# A fitted model's guesses for materials that may not exist

ML-r2SCAN+rVV10 with HSE06 band edges run on Y2MnS4 (Cmc21), Y vacancy (remark: further charges may be stable) finished: transition level above valence band (0/-1) = 0.51 eV